ML-r²SCAN+rVV10 with HSE06 band edges gives ZrO2 (100) (P4_2/nmc) on ZrO2 (110) (Pca2_1) a valence offset (film less substrate) of 0.0 eV.
ML-r²SCAN+rVV10 with HSE06 band edges gives SnF3 (111) (Fm-3m) on AgScSe2 (10-12) (P-3m1) a valence offset (film less substrate) of -2.5 eV.
ML-r²SCAN+rVV10 with HSE06 band edges predicts that CaO (100) (Fm-3m) on CdSe (110) (F-43m) has a valence offset (film less substrate) of -0.7 eV.
ML-r²SCAN+rVV10 with HSE06 band edges predicts that C2/c Y2GeO5(10-1) on Fm-3m SrF2(111) has a valence offset (film less substrate) of 2.3 eV.
ML-r²SCAN+rVV10 with HSE06 band edges predicts that P41212 SiO2(100) on C2/c Nb2O5(100) has a valence offset (film less substrate) of -0.6 eV.
ML-r²SCAN+rVV10 with HSE06 band edges gives HgI2 (001) (P4_2/nmc) on NiO (100) (Fm-3m) a valence offset (film less substrate) of -0.4 eV.
ML-r²SCAN+rVV10 with HSE06 band edges predicts that PbSe (100) (Fm-3m) on PdP2O6 (210) (Pmna) has a valence offset (film less substrate) of 1.8 eV.
ML-r²SCAN+rVV10 with HSE06 band edges predicts that Pnma SrCaSn(001) on R-3m Sb2Te3(0001) has a valence offset (film less substrate) of 0.5 eV.
ML-r²SCAN+rVV10 with HSE06 band edges predicts that ThOSe (001) (P4/nmm) on ScCl3 (0001) (R-3) has a valence offset (film less substrate) of 2.8 eV.
ML-r²SCAN+rVV10 with HSE06 band edges gives BaTiO3 (100) (Amm2) on La2Si2O7 (011) (P2_1/c) a valence offset (film less substrate) of 0.1 eV.
ML-r²SCAN+rVV10 with HSE06 band edges predicts that InSbS3 (001) (Pnma) on ZnS (110) (F-43m) has a valence offset (film less substrate) of -0.2 eV.
ML-r²SCAN+rVV10 with HSE06 band edges predicts that MgSiN2 (100) (Pna2_1) on B4C (010) (Cm) has a valence offset (film less substrate) of -1.2 eV.
ML-r²SCAN+rVV10 with HSE06 band edges predicts that Ba2ZnBi2 (010) (Ibam) on InTaO4 (110) (P2/c), coincidence cell 2 has a valence offset (film less substrate) of 4.3 eV.
ML-r²SCAN+rVV10 with HSE06 band edges gives Fm-3m K2PtCl6(111) on P41212 MgAs4(100) a valence offset (film less substrate) of -2.0 eV.
ML-r²SCAN+rVV10 with HSE06 band edges gives P3121 Te(10-10) on Fd-3m Si(110), fit 2 a valence offset (film less substrate) of 0.5 eV.
ML-r²SCAN+rVV10 with HSE06 band edges predicts that P63/mmc AgCoO2(10-10) on F-43m GaAs(110) has a valence offset (film less substrate) of -1.3 eV.